Learned estimates of DFT results for known or invented materials.

Cu3Se2O6Cl2 homobilayer by ML-r2SCAN+rVV10 (remark: this method failed a lab check) -> work of separation 0.270 J/m²
bilayer NbRhS4 by ML-r2SCAN+rVV10 (remark: this method failed a lab check) -> work of separation 0.343 J/m²
LaAgP2Se6 homobilayer by ML-r2SCAN+rVV10 (remark: this method failed a lab check) -> work of separation 0.261 J/m²
RbCTeO3F3 homobilayer by ML-r2SCAN+rVV10 (remark: this method failed a lab check) -> work of separation 0.239 J/m²
PtI2 homobilayer by ML-r2SCAN+rVV10 (remark: this method failed a lab check) -> work of separation 0.313 J/m²
TiTe5 homobilayer by ML-r2SCAN+rVV10 (remark: this method failed a lab check) -> work of separation 0.291 J/m²
CuS homobilayer by ML-r2SCAN+rVV10 (remark: this method failed a lab check) -> work of separation 0.382 J/m²
ThS2I2 homobilayer by ML-r2SCAN+rVV10 (remark: this method failed a lab check) -> work of separation 0.205 J/m²
PdPS homobilayer by ML-r2SCAN+rVV10 (remark: this method failed a lab check) -> work of separation 0.440 J/m²
NbCoTe4 homobilayer by ML-r2SCAN+rVV10 (remark: this method failed a lab check) -> work of separation 0.365 J/m²
HfTe3 homobilayer by ML-r2SCAN+rVV10 (remark: this method failed a lab check) -> work of separation 0.381 J/m²
ReLi2Cl6 homobilayer by ML-r2SCAN+rVV10 (remark: this method failed a lab check) -> work of separation 0.217 J/m²